Output of a DFT surrogate for possibly hypothetical materials (not first-principles results).

| Crystal | Space group | Theory | Heat of formation [eV per atom] |
|---|---|---|---|
| ZnTcO3 (zinc technetium oxide) | R3c, #161 | ML-r²SCAN | -1.60 |